Rough figures, taken from calculations and perturbed at random.

Result for the Cd-for-Ga or Cd-for-In substitution at the heterointerface of In$_{0.25}$Ga$_{0.75}$As on (001)-oriented GaAs (1.56×10¹⁴ per cm²), approximate HSE06 level, energy of segregation to the interface from within In$_{0.25}$Ga$_{0.75}$As: 0.1 eV.
Next is N on the O site paired with Na on the Mg site in MgO (magnesium oxide) (No. 225), where approximate HSE06 puts the association energy (> 0 is attractive) for neutral defects at 1.3 eV.
Within the approximate HSE06 + SOC approximation, the valence band offset ΔE$_{v}$ (positive if lower in ZnSe) for the ZnS$_{1-x}$Te$_{x}$ (x = 0.4375)/ZnSe interface grown on ZnSe(110) takes the value about 0.4 eV.
For the conduction band offset ΔE$_{c}$ (positive if lower in Si) for the heterojunction formed by Si$_{0.75}$Ge$_{0.25}$ on (110)-oriented Si (remark: the alloy is an ordered stand-in), the approximate HSE06 value is -0.08 eV.
Question: For As on the Si site paired with Sc on the Si site in 4H-SiC, what is the lowest energy found at a separation of 4.36 Å relative to the nearest-neighbor pair (charge state 0) in approximate r²SCAN? Answer: 0.1 eV.
Estimated 3D migration energy barrier E$_{m}$ for Ag migration by the vacancy mechanism in Rh (Fm-3m, fcc, on Rh's site, paired with a vacancy of Rh) (approximate r²SCAN): about 1.82 eV.
